crystal	functional	remark	result
InAs/In0.5Al0.5As0.75Sb0.25 interface (substrate: AlAs0.25Sb0.75(110))	ML-HSE06 with spin–orbit coupling	this method failed a lab check	conduction band offset of In0.5Al0.5As0.75Sb0.25 with respect to InAs 0.6 eV
In0.3125Ga0.6875As0.75Sb0.25/Zn0.0625Mg0.9375S0.6875Te0.3125 interface (substrate: InP(001))	ML-HSE06 with spin–orbit coupling	this method failed a lab check	conduction band offset of Zn0.0625Mg0.9375S0.6875Te0.3125 with respect to In0.3125Ga0.6875As0.75Sb0.25 1.0 eV
In0.5625Al0.4375P/In0.375Al0.25Ga0.375As0.25P0.75 interface (substrate: Al0.125Ga0.875P(001))	ML-HSE06 with spin–orbit coupling	this method failed a lab check	conduction band offset of In0.375Al0.25Ga0.375As0.25P0.75 with respect to In0.5625Al0.4375P 0.2 eV
AlSb/Cd0.75Mg0.25Se interface (substrate: GaSb(001))	ML-HSE06 with spin–orbit coupling	this method failed a lab check	conduction band offset of Cd0.75Mg0.25Se with respect to AlSb -1.1 eV
In0.125Ga0.875As0.6875P0.3125/In0.3125Al0.6875As interface (substrate: GaAs(001))	ML-HSE06 with spin–orbit coupling	this method failed a lab check	conduction band offset of In0.3125Al0.6875As with respect to In0.125Ga0.875As0.6875P0.3125 0.2 eV
Al0.1875Ga0.8125As0.5625P0.4375/Al0.1875Ga0.8125As interface (substrate: GaP(001))	ML-HSE06 with spin–orbit coupling	this method failed a lab check	conduction band offset of Al0.1875Ga0.8125As with respect to Al0.1875Ga0.8125As0.5625P0.4375 0.0 eV
In0.5Ga0.5As/Al0.125Ga0.875As interface (substrate: InP(001))	ML-HSE06 with spin–orbit coupling	this method failed a lab check	conduction band offset of Al0.125Ga0.875As with respect to In0.5Ga0.5As 0.3 eV
GaSb/Al0.1875Ga0.8125As0.625Sb0.375 interface (substrate: In0.25Al0.75As(001))	ML-HSE06 with spin–orbit coupling	this method failed a lab check	conduction band offset of Al0.1875Ga0.8125As0.625Sb0.375 with respect to GaSb -0.2 eV
In0.1875Al0.8125As/Al0.3125Ga0.6875As0.75Sb0.25 interface (substrate: InP(001))	ML-HSE06 with spin–orbit coupling	this method failed a lab check	conduction band offset of Al0.3125Ga0.6875As0.75Sb0.25 with respect to In0.1875Al0.8125As -0.2 eV
ZnSe/In0.0625Al0.0625Ga0.875As interface (substrate: AlAs0.9375P0.0625(001))	ML-HSE06 with spin–orbit coupling	this method failed a lab check	conduction band offset of In0.0625Al0.0625Ga0.875As with respect to ZnSe -0.1 eV
Zn0.8125Cd0.1875S0.0625Se0.9375/CdS0.9375Te0.0625 on InP(110)	ML-HSE06 with spin–orbit coupling	this method failed a lab check	conduction band offset of CdS0.9375Te0.0625 with respect to Zn0.8125Cd0.1875S0.0625Se0.9375 -0.3 eV
Al0.4375Ga0.5625N/In0.1875Al0.8125N interface (substrate: AlN(0001))	ML-HSE06 with spin–orbit coupling	this method failed a lab check	conduction band offset of In0.1875Al0.8125N with respect to Al0.4375Ga0.5625N -0.3 eV